Estimates for ideal, clean interfaces

compound & functional & remark & ideal work of separation [J/m2] \\
\hline
GdTaO4(010) [P2/c] covered by Re(10-10) [P6_3/mmc] & surrogate r2SCAN+rVV10 & this method failed a lab check: work of separation & 1.26 \\
TiO2(112) [I4_1/amd] covered by CuCl(100) [F-43m] & surrogate r2SCAN+rVV10 & - & 0.81 \\
ScB2(11-20) [P6/mmm] covered by Co2Si(101) [Pnma] & surrogate r2SCAN+rVV10 & - & 4.74 \\
C2/m Ni3Sn4(001) on Fm-3m Pt(111) & surrogate r2SCAN+rVV10 & - & 3.37 \\